A fitted model's guesses for possibly hypothetical materials

ML-HSE06 + spin-orbit coupling run on Al0.4375In0.5625P–ZnSe heterointerface, coherently strained to (001)-oriented InP (remark: this method failed a lab check) finished: electron barrier from the first layer into the second = -0.17 eV